Output of a DFT surrogate for known or invented materials (not first-principles results).

ML-r2SCAN run on Ba2MnO4 in Fddd, (001) surface, from the bulk band edges finished: ionization potential (IP) = 4.05 eV